Estimates, from a fitted model

# ML-estimated shear modulus [gigapascals]
SrS0.8Se0.2O4: 26.1
Eu2Hf2O7: 93
Mg3Bi1.6Sb0.4 (P-3m1): 14.2
AuI3: 6.9
Sr2MgSb2: 21.5
Ba4Dy6Ga6TeO25: 63
BaDy2Al2O7: 96